compound; symmetry; system; functional; remark; result
monoclinic HfS3(001)/tetragonal BaSrTi2O6(110) [perovskite (100)] heterointerface; -; -; ML-r2SCAN+rVV10 with HSE06 band edges; -; barrier height for holes going from HfS3 to BaSrTi2O6 -0.1 eV
orthorhombic Ca8 Ge2 La1 Sb6 Sn1; C2221, No. 20; -; ML-r2SCAN+rVV10; -; plasma energy ħω_p 1.9 eV
rhombohedral B3 N1 Ti3; R-3m, No. 166; -; ML-r2SCAN meta-GGA; -; estimated E_g 0.0 eV
monoclinic ordered PdIn0.5Al0.5; P21, No. 4; -; ML-r2SCAN meta-GGA; -; formation energy per atom -0.7 eV atom⁻¹
SiGe3 channel with an a-Al0.8Dy0.2O1.5 dielectric; -; -; ML-r2SCAN with hybrid band edges; "a learned potential made the glass; this method failed a lab check; 4f levels left out"; conduction band offset (CBO, Al0.8Dy0.2O1.5 minus SiGe3) 2.5 eV
Pt(001) coating on Ta-terminated ε-TaN-type TaN(0001); -; -; ML-r2SCAN+rVV10; this method failed a lab check; work of interfacial separation per unit area 6.5 J m⁻²
(100) orthorhombic Ag4 Ba3 Pt4 surface; Immm, No. 71; -; ML-r2SCAN meta-GGA; -; surface energy 0.8 J m⁻²
amorphous SiO2/HfO2 with an oxide layer of 50% Po and 50% Zr; -; -; ML-r2SCAN meta-GGA; "a learned potential made the glass; this method failed a lab check; the HfO2 is largely crystalline"; V_th shift -0.68 V
orthorhombic As1 La3 Sc1 Se1; Immm, No. 71; -; ML-HSE06 hybrid DFT; -; estimated E_g 0.0 eV
MgMn(BO3)2; R-3; at 300 K; ML-r2SCAN+U; -; isotopically pure lattice thermal conductivity 23 W/m·K
amorphous hafnium zirconium titanium scandium oxide (Zr/(Hf+Zr+Ti+Sc) = 0.21, Ti/(Hf+Zr+Ti+Sc) = 0.16, Sc/(Hf+Zr+Ti+Sc) = 0.12); -; -; ML-r2SCAN+rVV10; a learned potential made the glass; formation energy -3.7 eV atom⁻¹
V(110) coating on OsB2(110); -; -; ML-r2SCAN+rVV10; this method failed a lab check; work of interfacial separation per unit area 5.5 J m⁻²